These calculated values have been blurred a little, so none is exact.

For 1L-PtTeSe/1L-HfSeS (remark: this method failed a lab check: barrier for holes), approximate r²SCAN+rVV10 with HSE06 band edges gives the ΔE_v (HfSeS relative to PtTeSe) as -0.28 eV.
For the Hf-C pair (Hf(Al)–C(Al)) in corundum (alumina) (remark: C_Al–Hf_Al(0) has rearranged away from the named sites), the E_bind (positive = bound) for C(Al)′ + Hf(Al)• -> (C(Al)–Hf(Al))× expected from approximate PBE0 is 2.3 eV.
If approximate r2SCAN meta-GGA is used for Hf on Al's site next to Y on Al's site in α-Al2O3 (R-3c), the resulting (0/−1) acceptor level above the valence band is about 7.03 eV.
For the H-Y pair (Hᵢ–Y(Ge)) in alpha-quartz germanium dioxide (P3₁21, no. 152), we find the approximate r2SCAN meta-GGA (+1/0) donor level above the valence band to be 0.36 eV.
Within approximate r2SCAN meta-GGA, the migration barrier ΔE_m in all three dimensions (upper limit) for the Ta–vacancy pair moving on the Ti sublattice in anatase titanium dioxide (q = -3) (remark: The r2SCAN search in 96 sites also met a path whose top is at only about 2.3 eV) comes to 3.0 eV.
Based on approximate HSE06 + spin-orbit coupling, the ΔE_v (Zn₀.₇₅Mg₀.₂₅S relative to Cd₀.₆₈₇₅Mg₀.₃₁₂₅S) for a Zn₀.₇₅Mg₀.₂₅S/Cd₀.₆₈₇₅Mg₀.₃₁₂₅S heterostructure, strained to ZnSe (001) is estimated at 0.1 eV.
Entry for tantalum containing dissolved germanium at 650 kelvin: approximate r2SCAN meta-GGA intergranular segregation free energy = about -1.10 eV.
The ΔE_c (HfSiO₄ relative to Cu₃TaSe₄) obtained with approximate r²SCAN+rVV10 with HSE06 band edges for the HfSiO₄(101) [I4₁/amd]/Cu₃TaSe₄(110) [P-43m] interface is 2.75 eV.
The approximate r2SCAN meta-GGA number for the transfer energy from bulk Si to bulk Ge of a substitutional P impurity (Ge or Si site) at the Ge-on-Si(110) interface (1.59 × 10¹⁴ atoms per square centimeter) is 0.1 eV.
This section concerns 1L-MoS₂/1L-Mo₀.₂₅W₀.₇₅S₂ (remark: this method failed a lab check: barrier for holes), whose ΔE_v (Mo₀.₂₅W₀.₇₅S₂ relative to MoS₂) in approximate r²SCAN+rVV10 with HSE06 band edges is 0.18 eV.
Within the approximate r2SCAN meta-GGA approximation, the (+1/0) donor level above the valence band for the Li-C pair (Liᵢ–C(O)) in monoclinic hafnium oxide takes the value about 1.66 eV.
What does approximate r2SCAN meta-GGA give for the partitioning energy (bulk In₀.₅Al₀.₅P minus bulk In₀.₅Ga₀.₅P) of Fe replacing Al, Ga or In at the interface of In₀.₅Al₀.₅P grown on (001) In₀.₅Ga₀.₅P (1.55 × 10¹⁴ atoms per square centimeter)? 0.10 eV.
In the case of an In₀.₀₆₂₅Ga₀.₉₃₇₅Sb/InAs heterostructure, strained to GaSb (110), the ΔE_v (In₀.₀₆₂₅Ga₀.₉₃₇₅Sb relative to InAs) from approximate HSE06 + spin-orbit coupling is about 0.6 eV.
With the approximate r²SCAN+rVV10 with HSE06 band edges functional, the ΔE_c (MoSe₂ relative to ZrS₂) for 1L-MoSe₂/1L-ZrS₂ works out to about 1.22 eV.
Applied to C on Si's site next to interstitial O in alpha-quartz SiO2 (P3221), approximate HSE06 hybrid DFT gives the E_bind (positive = bound) for neutral pair from neutral constituents as about 1.1 eV.
